an ML model of a dielectric-dependent hybrid + SOC gives SrZr0.75Hf0.25O3/NaNbO3, strained to PbZr0.25Ge0.75O3 (001) (remark: this method failed a lab check) a CBO (NaNbO3 − SrZr0.75Hf0.25O3) of -2.3 eV.

ML-DFT-r2SCAN gives FeSe2F2(010) [Cmmm] a specific surface energy of 0.1 J/m^2.

ML-DFT-r2SCAN gives Li6TaVSe8(100) [F-43m] an ionization energy of 5.2 eV.

ML-DFT-r2SCAN gives Sc3ZrC3N(100) [Pm-3m] a specific surface energy of 1.4 J/m^2.

ML-r2SCAN+rVV10 gives a film of Zr(0001) [P63/mmc] on Ca2Pt3O8(0001) [R-3m] (remark: this method failed a lab check) an ideal work of separation of 6.5 J/m^2.

ML-RPBE gives Ba4CaTiNb2O12(331) [Fd-3m] an Ead of O using RPBE of 1.8 eV.

ML-r2SCAN on a learned potential's paths predicts that vanadium vacancy (Vac_V) diffusion in Ga2GeV12S24 [Imm2] (ion charge: 1, path: the easiest) has a migration energy of 1.7 eV.

an ML model of the study of adsorption in HSE06+D4 (starting from r2SCAN's structures) predicts that the (11-23) surface of Cs4Cu6O5 [P63/m] has a HSE06-D4 adsorption energy of NH3 of -1.0 eV.

ML-DFT-r2SCAN gives NaLa6CuGe2S14 [P-1] a bulk modulus K of 60 GPa.

ML-r2SCAN+rVV10 gives double-layer Ti2CuS4 (remark: this method failed a lab check) a W_sep of 0.39 J/m^2.

ML-DFT-HSE06 gives Ca0.19As0.27Te0.17Se0.37 glass (remark: a learned potential made the glass) an estimated band gap Eg excluding band-tail states of 2.1 eV.

ML-DFT-HSE06 gives the C vacancy in Li2MgSiC2 [I-42d] (remark: further charges may be stable) a (0/1−) defect level above the top of the valence band of 2.1 eV.